Ca5Ir2Ga5 [No. 12] by ML-r2SCAN → ρλ 22.5 ×10⁻¹⁶ Ω m²
Sc4CdN3 [P63/mmc] by ML-r2SCAN → ρλ 23.0 ×10⁻¹⁶ Ω m²
Ca2PtPd3Sb4 [No. 115] by ML-r2SCAN → ρλ 18.3 ×10⁻¹⁶ Ω m²
Y4Fe3C5 [No. 12] by ML-r2SCAN → ρλ 53.3 ×10⁻¹⁶ Ω m²